compound, method, remark, result
"cubic lithium chloride (100) deposited on tetragonal Ba2ZnN2(110), lattice match 2", ML-r²SCAN+rVV10 with HSE06 band edges, -, hole barrier from LiCl into Ba2ZnN2 -3.30 eV
I-42m Cu2CdSnTe4(001) on Ia-3 Mg3P2(100), ML-r²SCAN+rVV10 with HSE06 band edges, -, hole barrier from Cu2CdSnTe4 into Mg3P2 0.82 eV
monoclinic LiTa3O8(010) deposited on cubic carbon(111), ML-r²SCAN+rVV10 with HSE06 band edges, -, hole barrier from LiTa3O8 into C -2.29 eV
tetragonal bismuth oxyiodide (001) deposited on cubic barium sulfide (100), ML-r²SCAN+rVV10 with HSE06 band edges, -, hole barrier from BiOI into BaS -1.62 eV
tetragonal magnesium tantalate (100) deposited on tetragonal AlGaAs2(100) [zincblende (110)], ML-r²SCAN+rVV10 with HSE06 band edges, -, hole barrier from MgTa2O6 into AlGaAs2 -3.67 eV
cubic cesium hydride (110) deposited on cubic silicon(100), ML-r²SCAN+rVV10 with HSE06 band edges, -, hole barrier from CsH into Si -1.36 eV
tetragonal tellurium dioxide (110) deposited on hexagonal zinc oxide (11-20), ML-r²SCAN+rVV10 with HSE06 band edges, -, hole barrier from TeO2 into ZnO -0.05 eV
trigonal magnesium antimonide (0001) deposited on rhombohedral NaHoS2(0001), ML-r²SCAN+rVV10 with HSE06 band edges, 4f levels left out, hole barrier from Mg3Sb2 into NaHoS2 2.79 eV
"cubic sodium chloride (110) deposited on cubic silicon(100), lattice match 4", ML-r²SCAN+rVV10 with HSE06 band edges, -, hole barrier from NaCl into Si -4.22 eV
cubic silicon(110) deposited on hexagonal BaAgP(10-10), ML-r²SCAN+rVV10 with HSE06 band edges, -, hole barrier from Si into BaAgP -0.48 eV
cubic gallium antimonide (110) deposited on tetragonal magnesium bismuthate (110), ML-r²SCAN+rVV10 with HSE06 band edges, -, hole barrier from GaSb into Bi2MgO6 1.82 eV
trigonal MgBe2N2(0001) deposited on cubic magnesium aluminate (110), ML-r²SCAN+rVV10 with HSE06 band edges, -, hole barrier from MgBe2N2 into MgAl2O4 2.77 eV
orthorhombic ruthenium diantimonide (110) deposited on orthorhombic Bi2TeO6(010), ML-r²SCAN+rVV10 with HSE06 band edges, -, hole barrier from RuSb2 into Bi2TeO6 2.00 eV
tetragonal tribarium silicate (110) deposited on tetragonal rubidium tetrafluoroaluminate (001), ML-r²SCAN+rVV10 with HSE06 band edges, -, hole barrier from Ba3SiO5 into RbAlF4 4.23 eV
silicon carbide (110) (F-43m) deposited on cubic scandium fluoride (100), ML-r²SCAN+rVV10 with HSE06 band edges, -, hole barrier from SiC into ScF3 5.24 eV
indium monoselenide (0001) (P63/mmc) deposited on tetragonal copper gallium sulfide (101), ML-r²SCAN+rVV10 with HSE06 band edges, -, hole barrier from InSe into CuGaS2 -0.17 eV
rhombohedral thallium(I) oxide (0001) deposited on hexagonal molybdenum diselenide (0001), ML-r²SCAN+rVV10 with HSE06 band edges, -, hole barrier from Tl2O into MoSe2 0.13 eV
cubic nickel oxide (100) deposited on monoclinic magnesium metagermanate (110), ML-r²SCAN+rVV10 with HSE06 band edges, -, hole barrier from NiO into MgGeO3 1.96 eV
tetragonal AlInP2(001) [zincblende (100)] deposited on cubic zinc selenide (110), ML-r²SCAN+rVV10 with HSE06 band edges, -, hole barrier from AlInP2 into ZnSe 0.21 eV
"Fm-3m NaI(100) on C2221 BaNb2O6(001), fit 2", ML-r²SCAN+rVV10 with HSE06 band edges, -, hole barrier from NaI into BaNb2O6 1.86 eV
cubic aluminum arsenide (111)A deposited on orthorhombic yttrium fluoride (101), ML-r²SCAN+rVV10 with HSE06 band edges, -, hole barrier from AlAs into YF3 6.61 eV
Pnma Ca3AsN(100) on Pbcn AlTaO4(001), ML-r²SCAN+rVV10 with HSE06 band edges, -, hole barrier from Ca3AsN into AlTaO4 4.59 eV
cubic barium zirconate (100) deposited on tetragonal Sr2ZnN2(110), ML-r²SCAN+rVV10 with HSE06 band edges, -, hole barrier from BaZrO3 into Sr2ZnN2 -1.85 eV
monoclinic bismuth dioxide (100) deposited on tetragonal cobalt(II) fluoride (101), ML-r²SCAN+rVV10 with HSE06 band edges, -, hole barrier from BiO2 into CoF2 0.40 eV
"P21/m ZrS3(001) on Pm-3m KZnF3(100), fit 3", ML-r²SCAN+rVV10 with HSE06 band edges, -, hole barrier from ZrS3 into KZnF3 0.91 eV
P-3m1 MgCl2(0001) on Fd-3m ZnAl2O4(110), ML-r²SCAN+rVV10 with HSE06 band edges, -, hole barrier from MgCl2 into ZnAl2O4 -0.90 eV
"cubic aluminum arsenide (110) deposited on cubic barium stannate (100), lattice match 3", ML-r²SCAN+rVV10 with HSE06 band edges, -, hole barrier from AlAs into BaSnO3 2.41 eV
"cubic boron nitride (100) deposited on cubic gallium arsenide (111)A, lattice match 2", ML-r²SCAN+rVV10 with HSE06 band edges, -, hole barrier from BN into GaAs -1.97 eV
orthorhombic strontium metatantalate (100) deposited on cubic iron monosilicide (110), ML-r²SCAN+rVV10 with HSE06 band edges, -, hole barrier from SrTa2O6 into FeSi -3.94 eV
Cmc21 BaZnF4(110) on P2/c GdTaO4(001), ML-r²SCAN+rVV10 with HSE06 band edges, 4f levels left out, hole barrier from BaZnF4 into GdTaO4 -1.00 eV
"P4/nmm SnO(001) on P63/mmc WS2(0001), fit 2", ML-r²SCAN+rVV10 with HSE06 band edges, -, hole barrier from SnO into WS2 0.91 eV
F-43m ZnS(100) on P-3m1 SnSe2(0001), ML-r²SCAN+rVV10 with HSE06 band edges, -, hole barrier from ZnS into SnSe2 0.49 eV